Within ML-r2SCAN+rVV10, Co (0001) on top of K-terminated KMgF3 (001) (cubic perovskite structure) is found to have an equilibrium interfacial distance d_0 of 3.21 Å.